Estimated by a model fitted to DFT

We ran ML-predicted HSE06 on Se replacing a S atom next to Y substituting for Mo in 2H-MoS2 in P63/mmc and found that its reaction energy gain for Se_S(0) + Y_Mo(-1) → Se_S–Y_Mo(-1) is -0.01 eV.

We ran ML-predicted HSE06 on As on O's site next to Ta on Zr's site in monoclinic ZrO2 and found that its neutral-state association energy is 2.77 eV.

We ran estimated HSE06 on the Be_Sc-La_Sc complex in bixbyite Sc2O3 (remark: shallow levels aren't counted) and found that its position of the +1/0 level above the VBM is 1.11 eV.

We ran ML-r2SCAN on Ba migration by the vacancy mechanism in TaC in Fm-3m (rock-salt, on Ta's site, paired with a vacancy of Ta) and found that its long-range migration barrier is 4.82 eV.